Calculated results with some random noise added

[approximate HSE06] baddeleyite-type HfO2, nearest-neighbour configuration of Ca substituting for Hf and C at a site normally held by O: pair binding energy at total charge 0 = 2.19 eV